According to ML-r2SCAN shifted to the HSE06 gap, Na5CaInSn3F16 [P-1] has an α<sub>direct</sub> at λ = 589 nm of 0.0 per μm.
At the ML-r2SCAN with spin–orbit coupling level, SrScO(BO<sub>3</sub>) [Pccn] shows a r2SCAN+SOC band gap of 4.68 eV.
At the ML-DFT-r2SCAN level, Pd<sub>2</sub>SnSb [Pmn2<sub>1</sub>] shows a lowest free-carrier plasma energy of 4.70 eV.
At the ML-DFT-r2SCAN level, ZrNiCuAl [I-4m2] shows a colour parameter L* of 73.2.
At the ML-r2SCAN+rVV10, against HSE06's band edges level, a silicon-for-selenium substitution in Sb<sub>16</sub>Se<sub>21</sub>S<sub>3</sub> [P-1] shows an energy separation between the deepest defect level and the nearest band edge of 0.66 eV.
According to ML-r2SCAN+rVV10 shifted to the HSE06 gap, C<sub>6</sub>H<sub>6</sub>NO<sub>8</sub>AcSe [P-1] has an energy at which direct absorption first reaches 1 per micrometre of 4.25 eV.
According to ML-DFT-r2SCAN, RhPdSb2 [C2/m] has a reflectivity at 450 nm of 48.7 %.
According to ML-r2SCAN with spin–orbit coupling, Na<sub>3</sub>Sr<sub>2</sub>Ti<sub>2</sub>AgTe<sub>6</sub>S<sub>2</sub> [I-4] has a r2SCAN+SOC band gap of 1.05 eV.